| compound | symmetry | case | method | remark | result |
|---|---|---|---|---|---|
| Ge2OSe | R3m | V_O center, in the growth that favours it most | ML-r²SCAN+rVV10 with HSE06 band edges | further charges may be stable | ΔHf (EF = E_VBM + Eg/2) 0.86 eV |
| monoclinic HfSe3(101) covered by trigonal Sm2O2S(01-11) | - | - | ML-r²SCAN+rVV10 | this method failed a lab check | interface separation energy 0.53 J m⁻² |
| amorphous SnInZnGeOx (Sn:In:Zn:Ge = 38:31:18:13) | - | - | ML-r2SCAN meta-GGA | a learned potential made the glass | static dielectric constant ε0 14.4 |
| Sc3ZnSe | Pm-3m | (100) surface | ML-r2SCAN meta-GGA | - | surface energy per unit area 0.99 J m⁻² |
| Rh | - | dilute solid solution of tin | ML-r2SCAN meta-GGA | - | impurity solution energy relative to its pure element -0.70 eV |
| amorphous SiBaBOx (Si:Ba:B = 58:32:10) | - | - | ML-r²SCAN with HSE06's shift | a learned potential made the glass; this method failed a lab check | estimated Tauc gap energy ET 6.23 eV |
| CuAu(101) on SrVO3(110) (cubic perovskite structure) | - | - | ML-r²SCAN+rVV10 | this method failed a lab check | work of interfacial separation per unit area 0.89 J m⁻² |
| Sn2Rh4Sc(01-15) slab | R-3m | - | ML-r2SCAN meta-GGA | - | surface energy per unit area 1.57 J m⁻² |
| Ru2B3 on Ge(110) | - | - | ML-r2SCAN meta-GGA | - | specific interfacial energy 1.15 J m⁻² |
| CoRb2F5 | Pmmm | - | ML-r²SCAN+U+rVV10 | - | estimated VBM–CBM gap 2.40 eV |
| ordered Ge0.5Si0.5O2 | Cmmm | interchange of one Si atom and one O atom, charge: 0 | ML-r2SCAN meta-GGA | - | formation energy of a close antisite pair 13.09 eV |
| C19H16N4O | Cc | neutral V_O center, O-rich | ML-r²SCAN+rVV10 | - | defect formation enthalpy ΔHf 3.11 eV |
| RbAsSe3 | Pnma | - | ML-HSE06 hybrid DFT | - | estimated VBM–CBM gap 1.69 eV |
| Ag4MgLa | F-43m | - | ML-r2SCAN meta-GGA | - | intraband plasma frequency 4.13 eV |
| NbRbCl6 | C2/c | at 300 K | ML-r²SCAN+rVV10 | - | kL (no isotope scattering) 0.52 W/mK |
| BFeScO4 | P4122 | - | ML-r²SCAN+U | - | incompressibility 182 GPa |